ML estimates (not simulated directly)

Cs2CO2Cl4 [I4/mmm] by ML-r²SCAN+rVV10 → predicted band gap 4.02 eV
orthorhombic Ga3Sc2LiP2Se5 [P2_12_12] by ML-DFT (r2SCAN) → hole mass 0.76 m_e
GaP/Mg0.7Hf0.3O1.3 interface by ML-r²SCAN with hybrid band edges (remark: a learned potential made the glass; this method failed a lab check) → electron barrier 1.31 eV
(001)-oriented triclinic MgCaP2O7 surface [P-1] by ML-DFT (r2SCAN) → ionization energy 7.65 eV